Learned estimates of DFT results for real and hypothetical materials (not calculations).

ML-r2SCAN meta-GGA gives Sc6Si2SbTe3 [C2/m] a reflectance (450 nm) of 38 %.
ML-r²SCAN shifted to the HSE06 gap gives MoCa2O5 [C2] a birefringence at 589 nm of 0.12.
ML-r2SCAN meta-GGA predicts that Rh2AgTl2 [P4/mbm] has a longitudinal sound speed of 3.6 km/s.
ML-r²SCAN + SOC gives Si4H10O6Zn [C2/c] a valence spin splitting coefficient α of 0.000 eV Å.